README: all listed values are machine-learned estimates of what the stated method would give and should not be cited as calculations or measurements. Some random noise has been added.

Applied to the Ni_Ti substitutional defect paired with a single Ta interstitial at nearest-neighbour distance in TiO2 (P42/mnm) (remark: all defects neutral), surrogate HSE06 gives the pairwise binding energy as 4.9 eV.
The surrogate HSE06 value of the pair stabilization energy (energy saved by combining two neutral defects into a neutral complex) for the centre in AlAs resulting from the capture of interstitial Cl by a vacancy on the As sublattice is about 5.2 eV.
We report the surrogate HSE06 binding energy for the nearest-neighbour pair of F on the Se sublattice and one Nb atom in place of a host Mo atom in monolayer MoSe2 (remark: all defects neutral) as 1.75 eV.
The entry for the nearest-neighbour configuration of the Co_i defect and N substituting for O in bixbyite Y2O3 (remark: all defects neutral) records the surrogate HSE06 pair binding energy as about 4.38 eV.
For the nearest-neighbour configuration of the Se-on-O substitution and F at a site normally held by O in BeO (P63mc) (remark: all defects neutral), surrogate HSE06 gives the pairwise binding energy as -0.1 eV.
Within the surrogate HSE06 approximation, the pair binding energy (neutral charge states, negative if unbound) for a pair of adjacent defects in zinc-blende CdTe comprising interstitial Pd and the La-on-Cd substitution takes the value 0.6 eV.
Note on the Sn_Ga substitutional defect and Sb substituting for P in adjacent positions in the GaP lattice: neutral-pair binding energy with surrogate HSE06 is 0.5 eV.
Result for interstitial Ag and the N_O substitutional defect on neighbouring sites in SnO2 (P42/mnm), surrogate HSE06 level, defect binding energy (pair and separate parts all uncharged, positive means bound): 2.6 eV.
